Predictions of a model fitted to DFT for possibly hypothetical materials (not simulated directly)

Compound; Symmetry; System; Functional; Remark; Result
LaYIr; C2/m, monoclinic; Y/Ir site exchange, charge: 0; ML-DFT-r2SCAN; -; energy to exchange two nearby atoms 3.21 eV
Sr4Nb2O9; P63/m, hexagonal; Na interstitial defect, at the allowed chemical potentials that minimize its formation energy; ML-r2SCAN with HSE06 band edges; further charges may be stable; formation energy with Fermi level in mid gap -0.42 eV
amorphous Si89Ta9Mg2 oxynitride with 28% N; -; -; ML-DFT-r2SCAN; a learned potential made the glass; formation energy -2.29 eV/atom
NiPdY2; P4/mmm, tetragonal; -; ML-DFT-r2SCAN; -; formation energy -0.64 eV per atom
a-Hf0.9Zr0.1O2 on Ge; -; -; ML-r2SCAN with hybrid band edges; "a learned potential made the glass; this method failed a lab check"; electron barrier 2.63 eV
maricite-type AgMgVO4; -; substitutional Cl on the O site; ML-r2SCAN with HSE06 band edges; further charges may be stable; transition level above valence band (+1/0) 2.38 eV
film of rutile IrO2(100) on CaP2O4(010) [Pbcm]; -; -; ML-r2SCAN+rVV10 with HSE06 band edges; this method failed a lab check; electron barrier 3.51 eV
Hf5Pb2C3; I4/mmm, tetragonal; -; ML-DFT-r2SCAN; -; bulk modulus 125 GPa
RbKPtC2; P3m1, trigonal; -; ML-DFT-HSE06; -; estimated band gap 1.56 eV
CsMn4S8; R-3m, rhombohedral; -; ML-DFT-r2SCAN; without LO-TO splitting; highest zone-center phonon frequency 357 cm⁻¹
1L InSe/Ni(110) interface; -; -; ML-r2SCAN+rVV10 with HSE06 band edges; this method failed a lab check; electron barrier 0.50 eV
Sr3MoO6; R-3, rhombohedral; -; ML-DFT-r2SCAN; -; hole mass 6.2 m_e
Ba4MnZn2Pt2F18 (201) surface; C2/m, monoclinic; from the bulk band edges; ML-DFT-r2SCAN; -; ionization potential 5.54 eV
LaInTeSe; R3m; (11-20) surface, from the bulk band edges; ML-DFT-HSE06; -; ionization potential 3.91 eV
MoLuN3 (210) surface; Pnma, orthorhombic; -; ML-DFT-r2SCAN; -; ionization potential 5.49 eV
crystalline TiW deposited on a-Al2O3, with 7 interfacial O atoms per nm²; -; -; ML-DFT-r2SCAN; a learned potential made the glass; unrelaxed work of separation 2.34 J/m²
Rb2NaUTe4; P2/m, monoclinic; -; ML-r2SCAN+rVV10; -; estimated band gap 0.50 eV
amorphous 71.8HfO2-17.3K2O-7.7Y2O3-3.2B2O3 (mol%); -; -; ML-r2SCAN+rVV10; a learned potential made the glass; density 6.91 g/cm³
Nb3InN; Pm-3m, cubic; In/Nb site exchange, charge: 0; ML-DFT-r2SCAN; -; energy to exchange two nearby atoms 2.35 eV
amorphous 64SiO2-36ZnO (mol%); -; -; ML-r2SCAN+rVV10; a learned potential made the glass; density 3.07 g/cm³
CaPoO3; Pnma, orthorhombic; -; ML-DFT-r2SCAN; -; formation energy -1.98 eV per atom
ZrSnSb; P4/nmm, tetragonal; neutral vacant Zr site, μ_Zr at the Zr-rich limit; ML-DFT-PBEsol; -; formation energy 3.49 eV
a-Mg81H19 (ρ = 2.090 g/cm³); -; -; ML-r2SCAN+rVV10; a learned potential made the glass; Young's modulus 48.2 GPa
a-Ba0.87Si0.1Sr0.03O0.149N0.634; -; -; ML-r2SCAN+rVV10; a learned potential made the glass; formation energy -1.33 eV/atom
Na2P3H; P-1, triclinic; -; ML-DFT-HSE06; -; estimated band gap 2.19 eV
interface of β-Al1.5Ga0.5O3 with β-Ga2O3 grown on β-AlGaO3(−201); -; -; an ML model of a dielectric-dependent hybrid+SOC; this method failed a lab check; hole barrier from the first layer into the second -0.41 eV
CsAg5Te3; P42/mnm, tetragonal; substitutional Ho on the Ag site; ML-r2SCAN+rVV10 with HSE06 band edges; "further charges may be stable; 4f levels left out"; transition level above valence band (+1/0) 0.50 eV
CoAl/F-terminated diamond(110) metal-semiconductor junction; -; -; ML-r2SCAN with HSE06 band edges; this method failed a lab check; electron barrier 1.04 eV
amorphous Si67Ta28Sc5 oxide; -; -; ML-DFT-r2SCAN; a learned potential made the glass; estimated gap with tail states 4.04 eV
amorphous Ba93Ti7 oxide; -; -; ML-r2SCAN with HSE06's shift; "a learned potential made the glass; this method failed a lab check"; estimated Tauc gap 3.58 eV
Ti2HgZn; P4/mmm; -; ML-DFT-r2SCAN; -; plasma frequency 4.17 eV
a-As35Si8Se42Te15; -; -; ML-DFT-HSE06; a learned potential made the glass; estimated gap without tail states 2.02 eV